ML estimates for real and hypothetical materials (not first-principles results)

- InGaAs (In content 50%)/ZnSTe (Te content 31.25%) interface, pseudomorphic on ZnS(001): ML-HSE06+SOC (remark: this method failed a lab check) CBM of ZnS0.6875Te0.3125 relative to In0.5Ga0.5As 0.58 eV
- Ba2ErBiO6 [C2/m], Mg on Er's site: an ML model of the study of a defect (r2SCAN, against HSE06's band edges) (remark: further charges may be stable) defect formation energy E_f (EF at midgap, most favorable chemical potentials) 0.16 eV
- AlGaN2(0001) with an Ag3Sb overlayer: ML-r2SCAN with HSE06 band edges (remark: this method failed a lab check) n-SBH 1.46 eV
- Cd3ZnO4 [Pmn2_1, No. 31], F(O) center: ML-HSE06 hybrid DFT (remark: further charges may be stable) transition level ε(+/0) measured from the VBM 1.27 eV
- (112) Th5Ag2H8 surface [I4/mmm, No. 139]: ML-DFT (PBEsol) E_surf 1.20 J m⁻²
- Ni4B9N9Br8 [P3m1, No. 156]: ML-HSE06 hybrid DFT estimated E_gap 2.33 eV
- Hg3W4Zr2Se12 [C2/m, No. 12], temperature: 300: ML-r2SCAN+rVV10 isotope-pure κph at T = 300 K, averaged over directions (BTE, r2SCAN) 3.4 W/m·K
- TaPtGa [F-43m]: ML-r2SCAN meta-GGA isotope-pure κph at T = 300 K, averaged over directions (BTE, r2SCAN) 31.9 W/m·K